Estimates, from a fitted model

Table. ML-estimated modulus of rigidity [GPa].
CoNiF4 41
Hf₃Al₂Ni₃O₁₂ 100
Se2LiLu 29
Be₅Ni 110
InBMo 100
Al₀.₆₆Ni₃.₀₄P₀.₂₂Ta₀.₀₈ 90
LiCl3 6.8
Eu₂Rh₃ 35
RbLa₂Ag₃Te₅ 16
La3Zn2As6 40
Nb₆AlSiRu₄ 100
LuMg₂ 27
KCdH3 15
Zr₃GeC₂ 120
Zn3Sb1.99Te0.01 19
Ag₂PtS₃ 17